Neural-network predictions for known or invented materials.

Calculations on the point defect O_N in cubic SiN₂ [Pa3̄] with ML-r2SCAN with HSE06 band edges (remark: further charges may be stable) yield a (0/−1) level relative to the valence band maximum of 2.46 eV.
With ML-r2SCAN+rVV10, we obtain for barium aluminum oxynitride glass (Ba₀.₆Al₀.₄O₀.₄₈N₀.₄₈) (remark: a learned potential made the glass) an E of 53 GPa.
Calculations on orthorhombic Bi₃Rh₄La₂ [Pca2₁] with ML-r²SCAN yield a Drude plasma frequency of 2.07 eV.
With ML-HSE, we obtain for tetragonal Rh₄Zr₂HfSb₄ [I4̄2m] a high-frequency dielectric constant ε∞ of 14.8.
Calculations on Ca8AgIn2 [P4/mmm] with ML-r²SCAN yield a G-modulus of 16.1 GPa.
Calculations on CuZn(110)/NiGe(111) (MnP structure) with ML-r2SCAN+rVV10 (remark: this method failed a lab check) yield a work of interfacial separation per unit area of 2.47 J/m^2.
With ML-r2SCAN with HSE06 band edges, we obtain for a film of RhGa on Si(110) (remark: this method failed a lab check) an Ec − EF at the interface of 0.62 eV.
Calculations on monoclinic Tl₃K₃GeBr₈ [C2/c] with ML-r2SCAN+rVV10 yield a hole effective mass mh* of 2.04 m_e.
Calculations on the point defect Hᵢ in orthorhombic titanium dioxide [Pbca] (at the chemical potential limit most favorable to the defect) with ML-r2SCAN with HSE06 band edges (remark: further charges may be stable) yield an E_form (EF at midgap) of -0.36 eV.
Calculations on rhombohedral zinc orthoborate [R3c] with ML-r²SCAN yield a predicted Eg of 3.31 eV.
With ML-r2SCAN with HSE06 band edges, we obtain for the point defect H_N in monoclinic CuN₄H₁₂I₄ [C2/m] (remark: further charges may be stable) a (0/−1) level relative to the valence band maximum of 1.35 eV.
With ML-r2SCAN+rVV10, we obtain for rhombohedral indium selenoiodide [R3̄m] a G-modulus of 11.9 GPa.
Calculations on triclinic In₃Na₇Se₈ [P1̄] with ML-r2SCAN+rVV10 yield a B0 of 24.8 GPa.
Calculations on Al₀.₈₁La₀.₁₉Ox glass with ML-r2SCAN with HSE06's shift (remark: a learned potential made the glass; this method failed a lab check) yield a predicted optical band gap (Tauc) of 6.22 eV.
With ML-r²SCAN, we obtain for a film of Mo on InGaP₂(110) an interface energy of 0.98 J/m^2.
With ML-r²SCAN, we obtain for tetragonal Cu₃RhHf₂ [P4mm] a G-modulus of 56 GPa.
Calculations on monoclinic Ge₂TeOS [P2₁/c] with ML-optB86b-vdW yield a formation enthalpy of -0.53 eV/atom.
With ML-r²SCAN, we obtain for cubic La₂HfSc [Fm3̄m] a formation enthalpy of 0.19 eV/atom.
Calculations on Te₀.₇₇Si₀.₂₃ glass with ML-r2SCAN+D3 (remark: a learned potential made the glass) yield a formation energy of 0.05 eV/atom.
With ML-HSE06 + SOC, we obtain for the In₀.₅Ga₀.₅As₀.₀₆₂₅Sb₀.₉₃₇₅/In₀.₆₂₅Ga₀.₃₇₅As₀.₉₃₇₅Sb₀.₀₆₂₅ heterojunction (substrate: InAs(001)) (remark: this method failed a lab check) a valence band offset ΔEv (positive if lower in In₀.₆₂₅Ga₀.₃₇₅As₀.₉₃₇₅Sb₀.₀₆₂₅) of 0.56 eV.
Calculations on MgAl4BP2Rh7 [P4/mbm] with ML-r²SCAN yield a predicted Eg of 0.00 eV.
With ML-r²SCAN, we obtain for a film of YNi on Si(001) an interface energy of -0.92 J/m^2.
With an ML model of a learned potential, we obtain for amorphous Si46Al40Pt14 oxynitride with 29% N a density (d) of 3.32 g cm⁻³.
With ML-HSE, we obtain for a (001)-oriented triclinic Sr₂ZnSe₃O₉ surface [P1̄] (from the bulk band edges) an ionization potential (IP) of 7.02 eV.
With ML-r2SCAN+rVV10 with HSE06 band edges, we obtain for Fm-3m SrO(100) on I-4 InPS4(100) a valence band offset ΔEv (positive if lower in InPS₄) of 1.85 eV.
With ML-r2SCAN+rVV10 with HSE06 band edges, we obtain for P21/m MoTe2(001) on Pn-3m Ag2O(110) (remark: this method failed a lab check) an Ec − EF at the interface of 0.55 eV.
Calculations on Te₀.₆₇Al₀.₁₆S₀.₁₂Ge₀.₀₅ glass with ML-r2SCAN+D3 (remark: a learned potential made the glass) yield a formation energy of -0.18 eV/atom.
Calculations on orthorhombic dimolybdenum nitride [Pbcn] with ML-r²SCAN yield a direction-averaged coefficient of linear thermal expansion (CLTE) at 300 K of 5.5 ppm/K.
With ML-r2SCAN with HSE06 band edges, we obtain for the point defect V_Sr in rhombohedral strontium stannate [R3̄] (at the chemical potential limit most favorable to the defect) (remark: further charges may be stable) an E_form (EF at midgap) of 2.59 eV.
With ML-r²SCAN, we obtain for rhombohedral Cr₃Tm₂O₁₂ [R3̄] a formation enthalpy of -2.49 eV/atom.
With ML-r²SCAN, we obtain for a Pt₃Ni/amorphous HfO₂ gate stack (remark: a learned potential made the glass) an unrelaxed work of separation of 1.74 J/m^2.
Calculations on Sb(0001)/TiSi₂(001) (C54 structure) with ML-r2SCAN+rVV10 (remark: this method failed a lab check) yield a work of interfacial separation per unit area of 0.96 J/m^2.